According to ML-r²SCAN+rVV10 shifted to the HSE06 gap, PaSnCl6 (protactinium tin chloride) (#12) has an ideal solar conversion efficiency of a 0.5 micron thick PV cell without phonon-assisted absorption of 0.7 %.

According to ML-r²SCAN, Cu8Zn2Si (copper zinc silicide) (#12) has an elastic modulus c44 of 74.3 GPa.

At the ML-r²SCAN level, OFe6 (I4/mmm) shows an interband contribution to ε2 at 2 eV of 19.7.

According to ML-r²SCAN, Sn5As4S (#139) has an unscreened Drude plasma energy of 7.21 eV.